Machine-learning estimates (not calculations):

Crystal, Symmetry, Functional, Static dielectric constant
CdO11Sn3Zn4, Pmmn, ML-r2SCAN, 15.2
Ca2N2Sr, C2/m, ML-r2SCAN, 19.4
Na4MgV5O15Cl, C2, ML-r2SCAN, 8.4
Nd3O7W, C222_1, "ML-r2SCAN+U, with HSE06's ε∞", 27.8
Sr2Bi2O2S3, C2/m, ML-r2SCAN, 48.2
O4SrTe, P-1, ML-r2SCAN, 9.7
Ca4Se3Te, R3m, ML-r2SCAN and HSE06, 5.95
LiTiSF3, Pc, ML-r2SCANh, 14.6
La2S2Te, I4/mmm, ML-HSE06, 21.2
Cd2GeNa2S5, P2_12_12_1, ML-r2SCAN, 8.9
CuLa4O7, C2/m, ML-r2SCAN and HSE06, 22.2
Li2Ti4O9, C2/m, ML-r2SCANh, 20.7
FeO6PoY, P-31c, ML-r2SCAN+U and HSE06, 16.7
AlBiHf2Pt2, I-42d, ML-r2SCAN, 21.2
MnO6SbSr2, P2_1/m, ML-r2SCAN+U and HSE06, 18.5
GaO6RhSr3, R-3c, ML-r2SCAN, 13.4
Ge4O12Pb3Ti, Pm, ML-HSE06, 22.2
AgCs2S4V, Fddd, ML-r2SCAN and r2SCAN+rVV10, 6.7
CrH5Rb2, P4/mmm, ML-r2SCAN, 6.42
Mo3O36Pb9Pr2V6, P1, ML-r2SCAN, 27.9
LaNaSe4Si, P2_1, ML-r2SCAN and r2SCAN+rVV10, 12.2
B6C13Mg3, P6_422, ML-r2SCAN, 12.8
Sr2Mg4C3N6O3, P-1, ML-r2SCAN and r2SCAN+rVV10, 8.8
CdBeS2, Pna21, ML-r2SCAN, 8.7